Neural-network predictions for real and hypothetical materials (not calculations).

ML-r2SCAN run on LiY4AlSi2 (I4/mcm) finished: bulk modulus K = 64 GPa
ML-r2SCAN run on CaAgAs (calcium silver arsenide) (No. 11) finished: Drude plasma energy ħΩ_p = 0.48 eV
ML-r2SCAN+rVV10 run on In2SrSe2S2 (No. 22), neutral indium vacancy, In-rich finished: formation energy E_f = 4.23 eV
ML-r2SCAN with HSE06's shift run on amorphous Sn81Zr19 oxide (remark: a learned potential made the glass; this method failed a lab check) finished: predicted E_g (Tauc) = 2.84 eV
ML-r2SCAN run on Ba3Sn2NO3F (P-1) finished: effective mass of electrons = 0.77 mₑ
ML-r2SCAN+rVV10 run on Hf5P2O4 (2L) (remark: this method failed a lab check) finished: W_sep = 0.425 J/m2
ML-r2SCAN run on Mg2Ag8In intermetallic (No. 44), (001) face finished: E_ads(O) from r2SCAN = 0.34 eV
ML-r2SCAN run on Hf3BN5 (Pnma), neutral N vacancy, N-rich finished: formation energy E_f = 3.03 eV
ML-r2SCAN run on NbNi6Te2 (niobium nickel telluride) (No. 119) finished: heat of formation = -0.18 eV/atom
ML-r2SCAN run on Zr2Cu on Ge(111) finished: interfacial energy = -1.15 J/m2
ML-r2SCAN+U run on RbCrV2O7 (rubidium chromium vanadium oxide) (No. 13) (remark: without LO-TO splitting) finished: top zone-centre optical mode = 983 cm-1
ML-r2SCAN with HSE06 band edges run on Mg2Sn2AsP3 (C2), As vacancy (remark: further charges may be stable) finished: (+/0) CTL above the VBM = 0.66 eV
ML-r2SCAN run on ScSnIn intermetallic (No. 216), (111) face finished: work function = 4.15 eV
ML-r2SCAN+rVV10 run on Al3Sc (111) on HfO2 (−111) (baddeleyite structure) (remark: this method failed a lab check) finished: ideal work of separation = 1.22 J/m2
ML-r2SCAN with HSE06's shift run on melt-quenched amorphous Se-Ge-Sn-Sb (28 at.% Ge, 10 at.% Sn and 6 at.% Sb, balance Se) (remark: a learned potential made the glass; this method failed a lab check) finished: predicted E_g (Tauc) = 1.11 eV
ML-r2SCAN+rVV10 run on K5ReC6N6 (No. 12) finished: effective mass of electrons = 3.7 mₑ
ML-r2SCAN with HSE06's shift run on melt-quenched amorphous (Si0.45Hf0.37Zr0.18)O2 (remark: a learned potential made the glass; this method failed a lab check) finished: predicted E_g (Tauc) = 5.68 eV
ML-r2SCAN run on Mg5N2S2 (No. 12) finished: static ε_r = 13.6
ML-r2SCAN+rVV10 run on V2TaNa3K6Se12 (No. 3) finished: bulk modulus K = 18.8 GPa
ML-r2SCAN+rVV10 run on Zn(0001) on SiO2(101) (α-cristobalite structure) (remark: this method failed a lab check) finished: ideal work of separation = 0.25 J/m2
ML-r2SCAN run on BaRhMg intermetallic (No. 62), (011) face finished: work function = 2.14 eV
ML-HSE06 run on BeCaTeF2 (No. 1), tellurium vacancy (remark: further charges may be stable) finished: (+/0) CTL above the VBM = 2.17 eV
ML-r2SCAN+U run on NaCrGaWO4 (P21/m) finished: bulk modulus K = 121 GPa
ML-r2SCAN+rVV10 run on Sr2PaS4 (strontium protactinium sulfide) (No. 15) (remark: without LO-TO splitting) finished: top zone-centre optical mode = 316 cm-1